A fitted model's guesses for possibly hypothetical materials (not simulated directly).

We ran ML-DFT (r2SCAN) on Cs₂CdSiSe₂S₂ in No. 62 and found that its static dielectric constant is 7.7.
When Y7Mg16SbO48 in P-31m is calculated with ML-DFT (r2SCAN), the K_0 is 143 GPa.
We ran ML-r2SCAN with HSE06 band edges on NbCo₂Ga in contact with InAs(100) (remark: this method failed a lab check) and found that its n-type Schottky barrier height is -0.45 eV.
When amorphous Ga₂₀.₁Mg₁₉.₇Ta₃O₅₇.₃ is calculated with an ML model of a learned potential, the mass density is 4.22 g/cm3.